According to ML-r2SCAN, cubic NiRhCuSn intermetallic (F-43m, cubic) has an imaginary part of the dielectric function at 633 nm of 14.8.
At the ML-r2SCAN level, tetragonal PdInSn<sub>2</sub> intermetallic (P4/nmm, tetragonal) shows an imaginary part of the dielectric function at 633 nm of 27.3.
At the ML-r2SCAN level, TiAlSi2Mo7 (P-1) shows an imaginary part of the dielectric function at 633 nm of 28.1.
According to ML-r2SCAN, orthorhombic B9 Mg1 Rh1 Sc2 Ti1 (Pbam, orthorhombic) has an imaginary part of the dielectric function at 633 nm of 16.8.
According to ML-r2SCAN, tetragonal YZrRh intermetallic (P4/nmm, tetragonal) has an imaginary part of the dielectric function at 633 nm of 17.5.
According to ML-r2SCAN, rhombohedral calcium zirconium antimonide (CaZrSb<sub>2</sub>) (R-3m, rhombohedral) has an imaginary part of the dielectric function at 633 nm of 8.7.
At the ML-r2SCAN level, tetragonal NiPt<sub>8</sub> intermetallic (I4/mmm, tetragonal) shows an imaginary part of the dielectric function at 633 nm of 23.7.
According to ML-r2SCAN+rVV10, La6Sb3P2Te (C2/m) has an imaginary part of the dielectric function at 633 nm of 7.6.
At the ML-r2SCAN level, Sc6CoZn2 (P-62m) shows an imaginary part of the dielectric function at 633 nm of 14.6.
According to ML-r2SCAN, orthorhombic K<sub>2</sub>Co<sub>3</sub>Ga<sub>13</sub> intermetallic (Pmma, orthorhombic) has an imaginary part of the dielectric function at 633 nm of 26.7.
According to ML-r2SCAN, Sc4AsP2 (Cmcm) has an imaginary part of the dielectric function at 633 nm of 9.5.
According to ML-r2SCAN, tetragonal Ge2 Mg1 Rh1 Sn1 (I4mm, tetragonal) has an imaginary part of the dielectric function at 633 nm of 20.6.
According to ML-r2SCAN, Ag3Pd4 (P21) has an imaginary part of the dielectric function at 633 nm of 16.7.
According to ML-r2SCAN, SrY7HfMg7Ga4Rh28 (Pna21) has an imaginary part of the dielectric function at 633 nm of 20.7.
At the ML-r2SCAN level, cubic Rh<sub>2</sub>Cu<sub>11</sub> intermetallic (I-43m, cubic) shows an imaginary part of the dielectric function at 633 nm of 22.0.
At the ML-r2SCAN level, rhombohedral Li<sub>4</sub>In<sub>3</sub>Ir<sub>11</sub>W<sub>6</sub> intermetallic (R3m, rhombohedral) shows an imaginary part of the dielectric function at 633 nm of 26.4.
At the ML-r2SCAN level, monoclinic scandium aluminum germanide (Sc<sub>8</sub>Al<sub>2</sub>Ge) (C2/m, monoclinic) shows an imaginary part of the dielectric function at 633 nm of 18.3.
At the ML-r2SCAN+rVV10 level, monoclinic O2 Sb3 Te2 (C2/m, monoclinic) shows an imaginary part of the dielectric function at 633 nm of 18.7.
At the ML-r2SCAN level, Pd6PtAu (C2/m) shows an imaginary part of the dielectric function at 633 nm of 19.4.
At the ML-r2SCAN level, orthorhombic NaZn<sub>4</sub>Cu<sub>7</sub>Bi<sub>4</sub> intermetallic (Ima2, orthorhombic) shows an imaginary part of the dielectric function at 633 nm of 27.7.
At the ML-r2SCAN level, tetragonal O21 P4 Sr2 V5 (I4/mmm, tetragonal) shows an imaginary part of the dielectric function at 633 nm of 0.3.
At the ML-r2SCAN level, orthorhombic Ti<sub>2</sub>Ir<sub>5</sub>Au intermetallic (Pbam, orthorhombic) shows an imaginary part of the dielectric function at 633 nm of 40.8.
According to ML-r2SCAN, tetragonal Hf<sub>4</sub>Zr<sub>2</sub>Sc<sub>9</sub>Co<sub>9</sub> intermetallic (I-4m2, tetragonal) has an imaginary part of the dielectric function at 633 nm of 23.1.
According to ML-r2SCAN, La2GaSn (P21/m) has an imaginary part of the dielectric function at 633 nm of 16.9.
At the ML-r2SCAN level, rhombohedral Pt<sub>3</sub>Rh<sub>4</sub>Ga intermetallic (R-3m, rhombohedral) shows an imaginary part of the dielectric function at 633 nm of 25.4.
According to ML-r2SCAN, cubic ScRuNb<sub>3</sub> intermetallic (Pm-3m, cubic) has an imaginary part of the dielectric function at 633 nm of 29.3.
According to ML-r2SCAN, tetragonal Ba2 P1 Pd2 Si1 Tb2 (P4/nmm, tetragonal) has an imaginary part of the dielectric function at 633 nm of 11.3.
At the ML-r2SCAN level, orthorhombic Mn<sub>2</sub>GaZn intermetallic (Pmmm, orthorhombic) shows an imaginary part of the dielectric function at 633 nm of 17.7.
At the ML-r2SCAN level, YHf4Ga8 (I4/mmm) shows an imaginary part of the dielectric function at 633 nm of 20.6.
According to ML-r2SCAN, Cs3Rb9ZnGa3As2 (R-3m) has an imaginary part of the dielectric function at 633 nm of 4.9.
At the ML-r2SCAN level, Zn4In4NiAu2 (Pm) shows an imaginary part of the dielectric function at 633 nm of 22.5.
At the ML-r2SCAN level, rhombohedral Sr<sub>4</sub>AlSnAu<sub>12</sub> intermetallic (R3, rhombohedral) shows an imaginary part of the dielectric function at 633 nm of 14.7.